Estimated by a model fitted to DFT

## Cu(100)/TiTc(110) stack
surrogate r2SCAN+rVV10 results
ideal work of separation: 4.1 J/m2

## ZnSe2(110)/SiC(110) [F-43m] stack
surrogate r2SCAN+rVV10 results
ideal work of separation: 1.9 J/m2

## P6422 TaSi2(0001) on P63/mmc PtSn(10-10)
surrogate r2SCAN+rVV10 results
ideal work of separation: 1.9 J/m2

## cubic ZnS(111)A/GaP(111)A stack
surrogate r2SCAN+rVV10 results
ideal work of separation: 1.1 J/m2

## SrAgP(0001)/c-BN(111)B stack
surrogate r2SCAN+rVV10 results
ideal work of separation: 1.7 J/m2

## Mn3Ga(001)/rhombohedral MoS2(0001) stack
surrogate r2SCAN+rVV10 results
remark: this method failed a lab check: work of separation
ideal work of separation: 1.4 J/m2

## ZrTe5(010)/NbGe2(10-11) stack
surrogate r2SCAN+rVV10 results
ideal work of separation: 1 J/m2

## Cr(110)/HfC(100) stack
surrogate r2SCAN+rVV10 results
ideal work of separation: 3.2 J/m2

## YP(100)/Y2BiO2(001) stack
surrogate r2SCAN+rVV10 results
ideal work of separation: 1.8 J/m2

## Cu3Sn(100)/TiGa3(101) stack
surrogate r2SCAN+rVV10 results
ideal work of separation: 2.5 J/m2

## Pbam Y4C5(010) on Fd-3m TiW(100) [bcc (100)]
surrogate r2SCAN+rVV10 results
ideal work of separation: 4 J/m2

## ZrSi2(001)/Ba(110) interface
surrogate r2SCAN+rVV10 results
remark: this method has passed no lab check, and failed one on pairs that react
ideal work of separation: 1.5 J/m2

## FeSn(10-10)/SrMoO4(001) stack
surrogate r2SCAN+rVV10 results
remark: this method failed a lab check: work of separation
ideal work of separation: 0.5 J/m2

## YZn(111)/TaNi3(100) stack
surrogate r2SCAN+rVV10 results
ideal work of separation: 3.4 J/m2

## cubic GeTe(100)/AgIn5Se8(001) stack
surrogate r2SCAN+rVV10 results
ideal work of separation: 0.4 J/m2

## Cr5B3(112)/Tb(0001) stack
surrogate r2SCAN+rVV10 results
ideal work of separation: 4.1 J/m2